Machine-learning estimates, not calculations

When Fd-3m Bi2Ir2O7(110) on Pnma LaInO3(100) is calculated with ML-estimated r²SCAN+rVV10 (remark: this method failed a lab check: work of separation), the work of separation W_sep is 1.86 J m⁻².

We ran ML-estimated r²SCAN+rVV10 on tetragonal TiAl(001) on tetragonal Pb2ZrTiO6(100) [perovskite (110)] (remark: this method failed a lab check: work of separation) and found that its work of separation W_sep is 3.13 J m⁻².